Surrogate-model predictions

Calculations on Pm-3m NbIr3(111) on Fd-3m ScNi2(111) with ML-estimated r2SCAN+rVV10 yield a work of interfacial separation of 4.88 J m⁻².

With ML-estimated r2SCAN+rVV10, we obtain for the Rh(111)–PbWO₄(101) interface (remark: this method failed a lab check: a work of adhesion's change between two substrates) a work of separation (WoS) of 0.83 J m⁻².

With ML-estimated r2SCAN+rVV10, we obtain for P21/c LaVO4(010) on Pnnm CaBr2(100) a work of interfacial separation of 0.56 J m⁻².

With ML-estimated r2SCAN+rVV10, we obtain for the Re(0001)–Y₂Si₂O₇(111) interface (remark: this method failed a lab check: a work of adhesion's change between two substrates) a work of separation (WoS) of 1.01 J m⁻².

With ML-estimated r2SCAN+rVV10, we obtain for BeO(0001)A on Sr₃P₂O₈(0001) a work of interfacial separation of 2.25 J m⁻².

With ML-estimated r2SCAN+rVV10, we obtain for Pm-3m Ti3AlC(100) on P4/mmm FeNi(100) a work of interfacial separation of 3.73 J m⁻².

Calculations on Pnma Co2Si(001) on I4/mmm In(110) with ML-estimated r2SCAN+rVV10 yield a work of interfacial separation of 2.27 J m⁻².

Calculations on NdSe(100) on BaO(100) with ML-estimated r2SCAN+rVV10 (remark: this method failed a lab check: work of separation) yield a work of interfacial separation of 0.79 J m⁻².

With ML-estimated r2SCAN+rVV10, we obtain for Y₂C(10-14) on Ru(10-11) a work of interfacial separation of 3.27 J m⁻².

Calculations on ZrB₁₂(100) on WO₃(001) with ML-estimated r2SCAN+rVV10 (remark: this method failed a lab check: work of separation) yield a work of interfacial separation of 1.55 J m⁻².

With ML-estimated r2SCAN+rVV10, we obtain for Zr₂Si(211) on Hf₂Si(211) a work of interfacial separation of 3.83 J m⁻².

Calculations on P63/mmc Ti3SiC2(10-12) on P-3m1 MgCl2(0001) with ML-estimated r2SCAN+rVV10 (remark: this method failed a lab check: work of separation) yield a work of interfacial separation of 0.35 J m⁻².

With ML-estimated r2SCAN+rVV10, we obtain for the Pt(001)–Ta-terminated tungsten carbide-structured TaN(10−11) interface (remark: this method has passed no lab check, and failed one on pairs that react) a work of separation (WoS) of 5.76 J m⁻².

Calculations on Fm-3m BaTe(100) on P212121 ZnO2H2(001) with ML-estimated r2SCAN+rVV10 yield a work of interfacial separation of 1.18 J m⁻².

With ML-estimated r2SCAN+rVV10, we obtain for the Re(0001)–HfSiO₄(100) interface (remark: this method failed a lab check: a work of adhesion's change between two substrates) a work of separation (WoS) of 0.95 J m⁻².

With ML-estimated r2SCAN+rVV10, we obtain for I4/mcm Mo5Ge3(100) on Pm-3m TbZn(100) a work of interfacial separation of 3.36 J m⁻².

With ML-estimated r2SCAN+rVV10, we obtain for WC(10-11) on NbO(100) a work of interfacial separation of 4.4 J m⁻².

With ML-estimated r2SCAN+rVV10, we obtain for LaSb(100) on Rb₂S(110) (remark: this method failed a lab check: work of separation) a work of interfacial separation of 0.51 J m⁻².

Calculations on Ni₃P(110) on Cr₂AlC(10-10) with ML-estimated r2SCAN+rVV10 yield a work of interfacial separation of 2.13 J m⁻².

With ML-estimated r2SCAN+rVV10, we obtain for Ti(0001) on MgCl₂(0001) (remark: this method failed a lab check: work of separation) a work of interfacial separation of 0.27 J m⁻².

Calculations on Fm-3m Rb2S(111) on P63mc ZnO(10-10) with ML-estimated r2SCAN+rVV10 yield a work of interfacial separation of 0.69 J m⁻².

With ML-estimated r2SCAN+rVV10, we obtain for Fm-3m CoSi2(110) on Pm-3m MgAu(110) a work of interfacial separation of 2.28 J m⁻².

With ML-estimated r2SCAN+rVV10, we obtain for NbAu₂(10-11) on ScGe(111) a work of interfacial separation of 2.56 J m⁻².

Calculations on Pm-3m BaSnO3(100) on Fm-3m CaF2(110) with ML-estimated r2SCAN+rVV10 yield a work of interfacial separation of 0.99 J m⁻².